Neural-network predictions for materials that may not exist (not simulated directly)

TiO$_2$ (100) (P4$_2$/mnm) covered by trigonal MgAl$_2$C$_2$ (0001)
functional: ML-r2SCAN+rVV10 with HSE06 band edges
valence band step from the substrate to the film: 2.70 eV

trigonal AgScSe$_2$ (10-10) covered by cubic SrS (100)
functional: ML-r2SCAN+rVV10 with HSE06 band edges
valence band step from the substrate to the film: -0.95 eV